| compound | space group | system | method | remark | ionization potential [eV] |
|---|---|---|---|---|---|
| KErP4O12 | P21 | (001)-oriented surface, from the bulk band edges | ML-HSE06 | 4f levels left out | 9.37 |